ML-r²SCAN predicts that IrTi2ON in P4/mmm has an ωp of 4.84 eV.
ML-r²SCAN gives Au2Cu8Pt in Immm an ωp of 6.10 eV.
ML-r²SCAN predicts that ScB2 in I41/amd has an ωp of 5.05 eV.
ML-r²SCAN predicts that Ru5Cd in P6/mmm has an ωp of 5.38 eV.
ML-r²SCAN predicts that W7Rh2Ni7Ta2Y6 in Pc has an ωp of 2.20 eV.
ML-r²SCAN gives Ir4Cs3P4 in I4/mmm an ωp of 2.80 eV.
ML-r²SCAN gives Rh2HfMg in P-6m2 an ωp of 4.12 eV.
ML-r²SCAN predicts that Co7Ti10 in P-31m has an ωp of 2.16 eV.